the SiGe (Ge content 15.625%)/SiGe (Ge content 78.125%) heterojunction on a (001) Si0.3125Ge0.6875 substrate was studied in ML-HSE06 + spin-orbit coupling (remark: this method failed a lab check), where its barrier height for holes going from Si0.84375Ge0.15625 to Si0.21875Ge0.78125 equals -0.4 eV.
the AlGaP (Al content 81.25%)/In0.3125Al0.6875As0.8125P0.1875 heterojunction on a (110) GaP substrate was studied in ML-HSE06 + spin-orbit coupling (remark: this method failed a lab check), where its barrier height for holes going from Al0.8125Ga0.1875P to In0.3125Al0.6875As0.8125P0.1875 equals -0.9 eV.
Within ML-HSE06 + spin-orbit coupling, the AlGaSb (Al content 75%)/GaAsSb (Sb content 87.5%) heterojunction on a (001) InAs substrate (remark: this method failed a lab check) is found to have a barrier height for holes going from Al0.75Ga0.25Sb to GaAs0.125Sb0.875 of -0.3 eV.
Within ML-HSE06 + spin-orbit coupling, the CdZnO (Cd content 12.5%)/In0.25Al0.5625Ga0.1875N heterojunction on a (0001) AlN substrate (remark: this method failed a lab check) is found to have a barrier height for holes going from Cd0.125Zn0.875O to In0.25Al0.5625Ga0.1875N of 0.3 eV.
Within ML-HSE06 + spin-orbit coupling, the GaAsP (P content 6.25%)/InGaAs (In content 75%) heterojunction on a (110) GaAs substrate (remark: this method failed a lab check) is found to have a barrier height for holes going from GaAs0.9375P0.0625 to In0.75Ga0.25As of -0.4 eV.
the AlGaSb (Al content 18.75%)/InP heterojunction on a (001) GaSb substrate was studied in ML-HSE06 + spin-orbit coupling (remark: this method failed a lab check), where its barrier height for holes going from Al0.1875Ga0.8125Sb to InP equals 0.7 eV.
Within ML-HSE06 + spin-orbit coupling, Si0.03125Ge0.96875/In0.75Ga0.25As0.9375P0.0625 on Si0.8125Ge0.1875(001) (remark: this method failed a lab check) is found to have a barrier height for holes going from Si0.03125Ge0.96875 to In0.75Ga0.25As0.9375P0.0625 of 0.3 eV.
Within ML-HSE06 + spin-orbit coupling, the MgS/ZnSeTe (Te content 62.5%) heterojunction on a (001) GaAs0.375Sb0.625 substrate (remark: this method failed a lab check) is found to have a barrier height for holes going from MgS to ZnSe0.375Te0.625 of -2.0 eV.
Within ML-HSE06 + spin-orbit coupling, InAs/Al0.5625Ga0.4375As0.125Sb0.875 on GaSb(001) (remark: this method failed a lab check) is found to have a barrier height for holes going from InAs to Al0.5625Ga0.4375As0.125Sb0.875 of -0.3 eV.
the AlAs/Al0.6875Ga0.3125As0.6875Sb0.3125 heterojunction on a (001) In0.0625Al0.9375As substrate was studied in ML-HSE06 + spin-orbit coupling (remark: this method failed a lab check), where its barrier height for holes going from AlAs to Al0.6875Ga0.3125As0.6875Sb0.3125 equals -0.7 eV.
Within ML-HSE06 + spin-orbit coupling, Cd0.9375Mg0.0625S0.0625Se0.9375/Al0.5625Ga0.4375Sb on InAs(001) (remark: this method failed a lab check) is found to have a barrier height for holes going from Cd0.9375Mg0.0625S0.0625Se0.9375 to Al0.5625Ga0.4375Sb of -1.4 eV.
the InAlAs (In content 50%)/In0.375Ga0.625As0.625P0.375 heterojunction on a (001) In0.5Al0.5As substrate was studied in ML-HSE06 + spin-orbit coupling (remark: this method failed a lab check), where its barrier height for holes going from In0.5Al0.5As to In0.375Ga0.625As0.625P0.375 equals -0.2 eV.